A fitted model's guesses for materials that may not exist.

We ran ML-r2SCAN+rVV10 on amorphous Ta23.7Si4.5Mg1.8O70 (remark: a learned potential made the glass) and found that its ΔE_form is -3.02 eV atom⁻¹.
When amorphous W4H (ρ = 3.125 g/cm³) is calculated with ML-r2SCAN+rVV10 (remark: a learned potential made the glass), the ΔE_form is 0.57 eV atom⁻¹.
When amorphous La–Ta–O–N (21.3 at.% La, 14.8 at.% Ta, 53.7 at.% O and 10.2 at.% N) is calculated with ML-r2SCAN+rVV10 (remark: a learned potential made the glass), the ΔE_form is -3.21 eV atom⁻¹.
When amorphous W3Se7 is calculated with ML-r2SCAN+rVV10 (remark: a learned potential made the glass), the ΔE_form is -0.47 eV atom⁻¹.
We ran ML-r2SCAN+rVV10 on amorphous GeSbTeS (atomic ratio Ge:Sb:Te:S = 7:31:7:55) (remark: a learned potential made the glass) and found that its ΔE_form is -0.19 eV atom⁻¹.
When amorphous FeNbB (atomic ratio Fe:Nb:B = 76:8:16) is calculated with ML-r2SCAN (remark: a learned potential made the glass), the ΔE_form is 0.06 eV atom⁻¹.
When amorphous Si5Te59Se36 is calculated with ML-r2SCAN+rVV10 (remark: a learned potential made the glass), the ΔE_form is 0.05 eV atom⁻¹.
When amorphous Mg86Ge14 oxide is calculated with ML-r2SCAN+rVV10 (remark: a learned potential made the glass), the ΔE_form is -2.67 eV atom⁻¹.
When amorphous AgTe (atomic ratio Ag:Te = 44:56) is calculated with ML-r2SCAN+rVV10 (remark: a learned potential made the glass), the ΔE_form is 0.01 eV atom⁻¹.
We ran ML-r2SCAN on amorphous LuCu (atomic ratio Lu:Cu = 64:36) (remark: a learned potential made the glass) and found that its ΔE_form is -0.16 eV atom⁻¹.
When amorphous Zr17Si8.3Hf8O66.7 is calculated with ML-r2SCAN+rVV10 (remark: a learned potential made the glass), the ΔE_form is -3.48 eV atom⁻¹.
We ran ML-r2SCAN+rVV10 on amorphous Al14.9Si8.9B8.2Zr5.2O62.8 (remark: a learned potential made the glass) and found that its ΔE_form is -3.05 eV atom⁻¹.